compound & symmetry & system & functional & work function [eV] \\
\hline
Ni4RhPt7 & P-1 & (1-12) surface & ML-r2SCAN+rVV10 & 5.3 \\